Estimates, from a fitted model

# ML-estimated fundamental gap [electron-volts]; ML-estimated total thermal conductivity [W/m·K]
Zr0.98B0.02NCl: 2.86 7.0
Co0.95Rh0.05As3 [Im-3]: 0.36 11.4
N₃H₅S₃: 2.97 2.30
MnGeO: 1.49 7.3
Rb₃Nd₃P₄S₁₆: 3.13 0.96
SrGdAsO: 1.70 2.69
Ba₄GaAgSe₆: 2.31 0.65
VCuS₁.₈₈Se₀.₁₂: 0.71 1.65
AgHg₂AlS₄: 1.66 0.479
La₃Si₂I₃O₇: 4.89 2.60
Cs₂WO₄.₂Cl₁.₈: 4.50 0.93
Na₄LaLu₃GeS₁₀: 2.94 1.05
MgCr₀.₂₅W₀.₇₅O₄: 3.25 3.05
K2Eu2FeSi3O11: 2.46 3.31
SnGe2.99Si0.01Te4: 0.52 1.09
ordered Ba₀.₅Ca₀.₅AgP: 1.11 1.96
BaSr₂WO₆: 3.67 1.54
NdAgTe₂: 1.17 0.89
BaMgAl₄O₈: 6.71 3.23
P₃I₈: 2.57 0.91
CdSi₀.₉₉Ge₀.₀₁P₂: 2.23 12.5
C₉.₂₅N₀.₇₅H₈: 2.71 3.70
Sr2ZnBr2O2: 3.55 1.83
Cs₃As₁₀S₆O₃₈: 4.97 1.89